Surrogate-model predictions

estimated r²SCAN+rVV10 predicts that cubic VH$_{2}$(111) on top of tetragonal RbAgO(101) (remark: this method failed a lab check: work of separation) has an interfacial work of separation of 0.3 J/m2. estimated r²SCAN+rVV10 gives P6/mmm SrPd5(0001) on P212121 BaSiO3(001) (remark: this method failed a lab check: work of separation) an interfacial work of separation of 1 J/m2. estimated r²SCAN+rVV10 predicts that tetragonal W$_{5}$Si$_{3}$(100) on top of rhombohedral RbDyS$_{2}$(0001) (remark: this method failed a lab check: work of separation) has an interfacial work of separation of 0.4 J/m2. estimated r²SCAN+rVV10 predicts that V(110) on Ni2B(101) (CuAl2 structure) (remark: this method has passed no lab check, and failed one on pairs that react) has an interfacial work of separation of 5.3 J/m2. estimated r²SCAN+rVV10 predicts that the CuAu(101)/WO$_{2}$(111) (tugarinovite type) interface (remark: this method has passed no lab check, and failed one on pairs that react) has an interfacial work of separation of 2 J/m2. estimated r²SCAN+rVV10 gives P4/mmm Ba2Nb5O9(001) on I4/mcm Hf2Si(001) an interfacial work of separation of 2.9 J/m2. estimated r²SCAN+rVV10 gives L10 MnPt(001) on top of rhombohedral NaYS$_{2}$(0001) (remark: this method failed a lab check: work of separation) an interfacial work of separation of 0.7 J/m2. estimated r²SCAN+rVV10 gives cubic CoGa(110) on top of orthorhombic AlGaN$_{2}$(100) [wurtzite (11-20)] (remark: this method failed a lab check: work of separation) an interfacial work of separation of 1.5 J/m2.